Neural-network predictions for known or invented materials (not first-principles results)

* monoclinic Sb2O5 (C2/m, monoclinic): ML-r2SCAN+rVV10 electron effective mass 0.3 electron masses
* Ga2SbOCl7 (P21/m): ML-r2SCAN+rVV10 electron effective mass 3 electron masses
* orthorhombic C3H6F4N3O2As3 (Cmc2_1, orthorhombic): ML-r2SCAN+rVV10 electron effective mass 2.2 electron masses
* rhombohedral BaSe (R3m, rhombohedral): ML-r2SCAN+rVV10 electron effective mass 0.5 electron masses
* Ba2OBr2 (Ibam): ML-r2SCAN, without spin-orbit coupling, over all directions electron effective mass 0.5 electron masses
* C12H28N12S2 (P-1): ML-r2SCAN+rVV10 electron effective mass 6 electron masses
* tetragonal BaZnH4 (I4_1/amd, tetragonal): ML-DFT (r2SCAN) electron effective mass 0.6 electron masses
* monoclinic Gd3Si2S8Br (Cm, monoclinic): ML-DFT (r2SCAN) electron effective mass 13 electron masses
* orthorhombic GeH3N5OZn (Pbcm, orthorhombic): ML-r2SCAN+rVV10 electron effective mass 0.6 electron masses
* triclinic C6H10NYO9S (P-1, triclinic): ML-r2SCAN+rVV10 electron effective mass 10 electron masses
* triclinic Ta8Sb7PO40 (P-1, triclinic): ML-DFT (r2SCAN) electron effective mass 0.7 electron masses
* triclinic V4H19C33N6Cl3O2 (P-1, triclinic): ML-r2SCAN+rVV10 electron effective mass 9 electron masses
* orthorhombic FeGe3Se4 (Pmn2_1, orthorhombic): ML-r2SCAN+rVV10 electron effective mass 1.1 electron masses
* triclinic NiMn2V3(PO4)6 (P1, triclinic): ML-r2SCAN+U electron effective mass 26 electron masses
* monoclinic KNaSr2W4O16 (C2/c, monoclinic): ML-DFT (r2SCAN) electron effective mass 15 electron masses
* hexagonal Lu3Al3C2O5 (P6_3/mmc, hexagonal): ML-DFT (r2SCAN) electron effective mass 0.5 electron masses